# Learned estimates of DFT results for known or invented materials (not calculations)

orthorhombic GaCu2PdSr (space group Imm2, No. 44) by ML-r2SCAN → plasma frequency 5.32 eV
crystalline Mo3HfC4–ZrO2 interface, interfacial oxygen 4.5 nm⁻² by ML-r2SCAN (remark: a learned potential made the glass) → unrelaxed work of separation 3.46 J/m²
orthorhombic LaInO3(100) with a rhombohedral Al2O3(0001) overlayer by ML-r²SCAN+rVV10 (remark: this method failed a lab check) → work of separation 1.99 J/m²
rhombohedral HfAcN2 (space group R-3m, No. 166), (10-11) slab by ML-r2SCAN → work function 2.39 eV
Sr3Lu2Ta8CuPd (space group P1) by ML-r²SCAN+rVV10 → predicted band gap 0.00 eV
rhombohedral V2CTi (space group R-3m, No. 166) by ML-r2SCAN → plasma frequency 3.45 eV
glassy Se-Ge-Te-Ag (30 at.% Ge, 17 at.% Te and 8 at.% Ag, balance Se) by ML-r²SCAN+rVV10 (remark: a learned potential made the glass) → Young's modulus 23.8 GPa
orthorhombic MnCoNaO4 (space group Pmmn, No. 59), Co_{Mn} center, in the growth regime where the defect forms most readily by ML-r²SCAN with HSE06 band edges (remark: further charges may be stable) → formation energy with Fermi level in mid gap 0.61 eV
monoclinic Mg3Hf13Ge2O7 (space group P2_1/m, No. 11), (100) slab by ML-r2SCAN → work function 3.59 eV
trigonal AgNb2CsF12 (space group P3, No. 143) by ML-r2SCAN → hole mass 48 m_e
cubic Cr2Zr3Li4S11 (space group P4_132, No. 213) by ML-HSE06 → electronic permittivity 6.25
monoclinic Sb4P6Se18 (space group P2_1/c, No. 14), N_{Se} center, in the growth regime where the defect forms most readily by ML-r²SCAN+rVV10 with HSE06 band edges (remark: further charges may be stable) → formation energy with Fermi level in mid gap 1.76 eV
triclinic C11H12Hf4O8Zn2 (space group P-1, No. 2) by ML-HSE06 → predicted band gap 4.56 eV
orthorhombic ordered Mg5.75Zn0.25SbAsN2 (space group Amm2, No. 38) by ML-r2SCAN → bulk modulus 83 GPa
hexagonal Ta3AlO9 (space group P-6c2, No. 188), (0001) slab, from the bulk band edges by ML-r2SCAN → ionization energy 8.62 eV
NbIn (space group I-4), (110) surface by an ML model of the study of adsorption in HSE06+D4 (starting from r²SCAN+rVV10's structures) → adsorption energy of S by HSE06+D4 -2.37 eV